These calculated values have been blurred a little, so none is exact

approximate HSE06 predicts that a complex of Be substituting for Si and Be replacing a Si atom in 4H-SiC (space group P63mc) (remark: Be_Si–Be_Si(0) may not be converged; Be_Si–Be_Si can rearrange into a lower defect) has a complex binding energy, Be_Si(0) + Be_Si(0) → Be_Si–Be_Si(0) of 0.03 eV.
approximate HSE06 predicts that a nearest-neighbor pair of La on the Al site and Hf at an Al site in alpha-Al2O3 (space group R-3c) has an energy gain upon Hf_Al(+1) + La_Al(+1) → Hf_Al–La_Al(+2) of 0.15 eV.
approximate HSE06 predicts that a nearest-neighbor pair of S replacing an O atom and a Mg atom occupying a Hf site in monoclinic HfO2 has a binding energy for Mg_Hf(-2) + S_O(+4) → Mg_Hf–S_O(+2) of 4.11 eV.